Estimated by a model fitted to DFT

According to ML-estimated r2SCAN, Ba migration by the interstitial mechanism in TiO2 [P42/mnm] (rutile, charge +2) has a diffusion barrier of 1.59 eV. At the ML-predicted HSE06 level, interstitially diffusing N, q = -3 in SrTiO3 [I4/mcm] (tetragonal) shows an energy barrier for diffusion (excluding formation) of 1.55 eV. According to ML-r2SCAN, Sc on Be moving with a neighbouring V_Be carrying total charge -1 in BeO (wurtzite) has an energy barrier for diffusion (excluding formation) of 2.29 eV. According to ML-r2SCAN, Se migration by the vacancy mechanism in Ta [Im-3m] (bcc, on Ta's site, paired with a vacancy of Ta) has a migration barrier of 1.18 eV.